Output of a DFT surrogate (not calculations)

At the ML-r²SCAN level, amorphous Zr65Al35 oxynitride with 10% N (remark: a learned potential made the glass) shows a static dielectric constant ε_0 of 20. At the ML-r²SCAN level, amorphous Zn16.5In15.6Ga11.3O56.7 (remark: a learned potential made the glass) shows a static dielectric constant ε_0 of 14. At the ML-r²SCAN level, amorphous Si26.7Nb11.4O21.7N40.2 (remark: a learned potential made the glass) shows a static dielectric constant ε_0 of 12. At the ML-r²SCAN level, amorphous Si32.7Ca1O66.3 (remark: a learned potential made the glass) shows a static dielectric constant ε_0 of 4.1. According to ML-r²SCAN, amorphous Ge38S52In10 (remark: a learned potential made the glass) has a static dielectric constant ε_0 of 18. According to ML-r²SCAN, amorphous GeAsSb (atomic ratio Ge:As:Sb = 43:17:40) (remark: a learned potential made the glass) has a static dielectric constant ε_0 of 29. According to ML-r²SCAN, amorphous SnTeSe (atomic ratio Sn:Te:Se = 30:32:38) (remark: a learned potential made the glass) has a static dielectric constant ε_0 of 26. At the ML-r²SCAN level, amorphous In17Sn9.5Mg7.5Ga5.5O60.4 (remark: a learned potential made the glass) shows a static dielectric constant ε_0 of 14. According to ML-r²SCAN, amorphous BiSeS (atomic ratio Bi:Se:S = 46:41:13) (remark: a learned potential made the glass) has a static dielectric constant ε_0 of 30. According to ML-r²SCAN, amorphous GeSbSe (atomic ratio Ge:Sb:Se = 8:41:51) (remark: a learned potential made the glass) has a static dielectric constant ε_0 of 25. At the ML-r²SCAN level, amorphous Ta20.6Hf9.3O70.1 (remark: a learned potential made the glass) shows a static dielectric constant ε_0 of 18. According to ML-r²SCAN, amorphous Sc43Zr40Ga17 oxide (remark: a learned potential made the glass) has a static dielectric constant ε_0 of 20. According to ML-r²SCAN, amorphous Pb88Cu12 oxide (remark: a learned potential made the glass) has a static dielectric constant ε_0 of 19. According to ML-r²SCAN, amorphous Al50Co26Mg15Ba9 oxynitride with 35% N (remark: a learned potential made the glass) has a static dielectric constant ε_0 of 11. According to ML-r²SCAN, amorphous Mg36.4Al7.1Ba7.1O40N9.4 (remark: a learned potential made the glass) has a static dielectric constant ε_0 of 12. At the ML-r²SCAN level, amorphous Te16.3Si10.7Zr6.3O66.7 (remark: a learned potential made the glass) shows a static dielectric constant ε_0 of 13.